## amorphous SiO2/HfO2 stack with an oxide layer whose cations are 75% holmium and 25% uranium
ML-r2SCAN meta-GGA results
remark: a learned potential made the glass; this method failed a lab check; the HfO2 is largely crystalline
threshold shift: -0.231 V

## amorphous SiO2/HfO2 stack with an oxide layer whose cations are 50% polonium and 50% zirconium
ML-r2SCAN meta-GGA results
remark: a learned potential made the glass; this method failed a lab check; the HfO2 is largely crystalline
threshold shift: -0.679 V

## amorphous SiO2/HfO2 stack with an oxide layer whose cations are 75% niobium and 25% boron
ML-r2SCAN meta-GGA results
remark: a learned potential made the glass; this method failed a lab check; the HfO2 is largely crystalline
threshold shift: -0.222 V

## amorphous SiO2/HfO2 stack with an oxide layer whose cations are 75% phosphorus and 25% gallium
ML-r2SCAN meta-GGA results
remark: a learned potential made the glass; this method failed a lab check; the HfO2 is largely crystalline
threshold shift: -0.298 V

## amorphous SiO2/HfO2 stack with an oxide layer whose cations are 50% gallium and 50% holmium
ML-r2SCAN meta-GGA results
remark: a learned potential made the glass; this method failed a lab check; the HfO2 is largely crystalline
threshold shift: -0.146 V

## a-SiO2/(Dy,Gd)Ox/a-HfO2 (interlayer with Dy:Gd = 50:50 and 10.9×10¹⁴ cations cm⁻²)
ML-r2SCAN meta-GGA results
remark: a learned potential made the glass; this method failed a lab check; the HfO2 is largely crystalline
threshold shift: -0.416 V

## amorphous SiO2/HfO2 stack with an oxide layer whose cations are 75% lithium and 25% calcium
ML-r2SCAN meta-GGA results
remark: a learned potential made the glass; this method failed a lab check; the HfO2 is largely crystalline
threshold shift: -0.852 V

## amorphous SiO2/HfO2 stack with an oxide layer whose cations are 50% actinium and 50% tantalum
ML-r2SCAN meta-GGA results
remark: a learned potential made the glass; this method failed a lab check; the HfO2 is largely crystalline
threshold shift: -0.376 V

## amorphous SiO2/HfO2 with an oxide layer of 50% Ag and 50% W
ML-r2SCAN meta-GGA results
remark: a learned potential made the glass; this method failed a lab check; the HfO2 is largely crystalline
threshold shift: -0.679 V

## amorphous SiO2/HfO2 with an oxide layer of 75% Sc and 25% Sr
ML-r2SCAN meta-GGA results
remark: a learned potential made the glass; this method failed a lab check; the HfO2 is largely crystalline
threshold shift: -0.453 V

## amorphous SiO2/HfO2 stack with an oxide layer whose cations are 75% gadolinium and 25% boron
ML-r2SCAN meta-GGA results
remark: a learned potential made the glass; this method failed a lab check; the HfO2 is largely crystalline
threshold shift: -0.365 V

## amorphous SiO2/HfO2 with an oxide layer of 50% La and 50% Ca
ML-r2SCAN meta-GGA results
remark: a learned potential made the glass; this method failed a lab check; the HfO2 is largely crystalline
threshold shift: -0.800 V

## amorphous SiO2/HfO2 stack with an oxide layer whose cations are 50% lanthanum and 50% technetium
ML-r2SCAN meta-GGA results
remark: a learned potential made the glass; this method failed a lab check; the HfO2 is largely crystalline
threshold shift: -0.470 V

## amorphous SiO2/HfO2 stack with an oxide layer whose cations are 75% yttrium and 25% tungsten
ML-r2SCAN meta-GGA results
remark: a learned potential made the glass; this method failed a lab check; the HfO2 is largely crystalline
threshold shift: -0.298 V

## amorphous SiO2/HfO2 stack with an oxide layer whose cations are 50% magnesium and 50% tungsten
ML-r2SCAN meta-GGA results
remark: a learned potential made the glass; this method failed a lab check; the HfO2 is largely crystalline
threshold shift: -0.200 V

## amorphous SiO2/HfO2 stack with an oxide layer whose cations are 75% vanadium and 25% scandium
ML-r2SCAN meta-GGA results
remark: a learned potential made the glass; this method failed a lab check; the HfO2 is largely crystalline
threshold shift: -0.181 V

## amorphous SiO2/HfO2 stack with an oxide layer whose cations are 75% terbium and 25% tin
ML-r2SCAN meta-GGA results
remark: a learned potential made the glass; this method failed a lab check; the HfO2 is largely crystalline
threshold shift: -0.333 V

## amorphous SiO2/HfO2 stack with an oxide layer whose cations are 75% molybdenum and 25% lithium
ML-r2SCAN meta-GGA results
remark: a learned potential made the glass; this method failed a lab check; the HfO2 is largely crystalline
threshold shift: -0.570 V

## amorphous SiO2/HfO2 stack with an oxide layer whose cations are 75% zirconium and 25% scandium
ML-r2SCAN meta-GGA results
remark: a learned potential made the glass; this method failed a lab check; the HfO2 is largely crystalline
threshold shift: -0.087 V

## amorphous SiO2–HfO2 dielectric stack incorporating an interlayer of aluminum oxide
ML-r2SCAN meta-GGA results
remark: a learned potential made the glass; this method failed a lab check; the HfO2 is largely crystalline
threshold shift: 0.200 V

## amorphous SiO2/HfO2 stack with an oxide layer whose cations are 50% samarium and 50% thorium
ML-r2SCAN meta-GGA results
remark: a learned potential made the glass; this method failed a lab check; the HfO2 is largely crystalline
threshold shift: -0.426 V

## amorphous SiO2/HfO2 stack with an oxide layer whose cations are 50% barium and 50% scandium
ML-r2SCAN meta-GGA results
remark: a learned potential made the glass; this method failed a lab check; the HfO2 is largely crystalline
threshold shift: -0.869 V

## amorphous SiO2/HfO2 stack with an oxide layer whose cations are 75% thorium and 25% lutetium
ML-r2SCAN meta-GGA results
remark: a learned potential made the glass; this method failed a lab check; the HfO2 is largely crystalline
threshold shift: -0.329 V

## amorphous SiO2/HfO2 with an oxide layer of 75% Sm and 25% Ga
ML-r2SCAN meta-GGA results
remark: a learned potential made the glass; this method failed a lab check; the HfO2 is largely crystalline
threshold shift: -0.390 V